# Learned estimates of DFT results for known or invented materials (not first-principles results)

## Mg<sub>2</sub>Au on a CdSe(000-1) substrate
ML-r²SCAN with HSE06 band edges results
remark: this method failed a lab check
n-SBH: -0.19 eV

## MoNi<sub>4</sub> on a 4H-SiC(0001) substrate
ML-r²SCAN with HSE06 band edges results
remark: this method failed a lab check
n-SBH: 1.54 eV

## VSi2 on O-terminated diamond(111)
ML-r²SCAN with HSE06 band edges results
remark: this method failed a lab check
n-SBH: 2.79 eV

## TiIr<sub>3</sub> on a GaAs(001) substrate
ML-r²SCAN with HSE06 band edges results
remark: this method failed a lab check
n-SBH: 0.60 eV